Calculated results with some random noise added

{"compound": "monoclinic HfO2", "system": "complex of Mg occupying one Hf site and N substituting for O at nearest-neighbour separation", "method": "approximate HSE06", "0/-3 level, VBM-referenced [eV]": 2.74}
{"compound": "wurtzite GaN", "system": "first-neighbour pair formed by substitutional C on the Ga site and C occupying one Ga site", "method": "approximate HSE06", "-1/-2 level, VBM-referenced [eV]": 3.15}
{"compound": "α-Al2O3", "system": "C on O's site next to Si on Al's site", "method": "approximate HSE06", "transition level for -1/-3 relative to the VBM [eV]": 7.4}
{"compound": "silicon", "system": "complex of a Pd_Si substitution and an extra, interstitial hydrogen atom", "method": "approximate HSE06", "E(0/-1) − E_VBM [eV]": 0.88}